Compound	Symmetry	Functional	Estimated band gap [eV]
AgMn	Pmma	ML-r2SCAN	0.0
Ca2Rh3Ir2Be4	Fmmm	ML-r2SCAN	0.0
Ba4Zn2Ni4Sn7Ge12	Pmm2	ML-r2SCAN	0.0
Co3Sr2	Immm	ML-r2SCAN	0.0
Ru2TaTe	I4/mmm	ML-PBEsol	0.0
KNaY2Zr2O8	P-421m	ML-r2SCAN	3.9
Ca6ScGa21Co7	P1	ML-r2SCAN	0.0
Ir2O7V	Pna2_1	ML-r2SCAN+rVV10	0.0
ordered MnTe0.5S1.5	R-3m	ML-r2SCAN+rVV10	0.0
CsSc2Pd3RhF18	P1	ML-rev-vdW-DF2	0.4
Na2GeTeS2	Imm2	ML-r2SCAN	1.6
BaSc4Ag	P21/m	ML-r2SCAN	0.0